Surrogate-model predictions

| compound | method | remark | W_sep [J/m2] |
|---|---|---|---|
| Sb2S3 (101)/Ga2Te5 (101) interface | ML-r2SCAN+rVV10 | - | 0.28 |
| NbSi2 (10-10)/CdTe (110) interface | ML-r2SCAN+rVV10 | this method failed a lab check: work of separation | 1.37 |
| LaCu2 (0001)/InAs (110) interface | ML-r2SCAN+rVV10 | this method failed a lab check: work of separation | 1.58 |
| Ag (001)/CaF2 (110) | ML-r2SCAN+rVV10 | this method failed a lab check: a work of adhesion's change between two substrates | 0.52 |
| Nb2GaC (0001)/LaZn (111) interface | ML-r2SCAN+rVV10 | - | 3.2 |
| GaP (110)/CaGe2O5 (010) interface | ML-r2SCAN+rVV10 | - | 0.63 |
| SrAs (10-10)/MgRh2O4 (110) interface | ML-r2SCAN+rVV10 | - | 3.47 |
| Ba3SnO (110)/perovskite CaSnO3 (001) interface | ML-r2SCAN+rVV10 | this method failed a lab check: work of separation | 0.97 |